A fitted model's guesses for known or invented materials

With ML-HSE06, we obtain for PtSiP4 (P21/c) a predicted band gap including spin-orbit coupling of 0.65 eV.